Estimated by a model fitted to DFT

Fe on Si's site next to Ti on Hf's site in HfSiO4 (I41/amd) was studied in surrogate HSE06, where its association energy for Fe_{Si}^{2-} + Ti_{Hf}^{2-} → (Fe_{Si}-Ti_{Hf})^{4-} (positive = bound) equals -1.04 eV.
Ru migration by the interstitial mechanism in GaP (F-43m) (zinc-blende, charge +1) was studied in ML-estimated HSE06, where its migration barrier equals 0.9 eV.